Estimates, from a fitted model

# ML-estimated lattice parameter a [Å]; ML-estimated highest zone-centre phonon frequency [cm-1]; ML-estimated formation enthalpy [eV/atom]; ML-estimated volume per atom [Å³]
Er2La0.4Bi0.6O2 (I4/mmm, No. 139) | 4.237 497 -2.81 19.4
GaAsPt5 (P4/mmm, No. 123) | 3.876 232 -0.38 15.3
CoRuO2I (I4/mmm) | 3.930 670 -0.89 17.3
Fe3La (R-3m, No. 166) | 5.309 272 0.00 17.1
Sr2InN (P63/mmc) | 4.767 367 -0.65 26
Pt0.34Cu0.66O (P4_2/mmc, No. 131) | 3.768 627 -0.71 11.3
NaGeP (P6_3mc, No. 186) | 3.686 361 -0.37 22
Ba2Mg0.15Cd0.85ReO6 (Fm-3m, No. 225) | 8.00 737 -2.40 14.2